Q: What does ML-DFT (r2SCAN) give for ZnGeSb$_2$ in I-42d, #122?
A: The largest phonon band gap is 14 cm⁻¹.